Approximate values from a learned model for known or invented materials (not calculations):

Crystal	Method	Remark	CBO (second layer relative to the first layer) [eV]
In0.6875Ga0.3125As0.5625P0.4375/In0.125Al0.875As0.5625Sb0.4375 heterojunction grown on InP(110)	ML-HSE06 + spin-orbit coupling	this method failed a lab check	0.8